crystal  functional  remark  predicted Tauc gap [eV]
amorphous Si–Te–Se (13 at.% Si, 35 at.% Te and 52 at.% Se)  ML-r2SCAN with HSE06's shift  a learned potential made the glass; this method failed a lab check  0.98
amorphous Bi–As–Se–S (38 at.% Bi, 12 at.% As, 27 at.% Se and 23 at.% S)  ML-r2SCAN with HSE06's shift  a learned potential made the glass; this method failed a lab check  1.31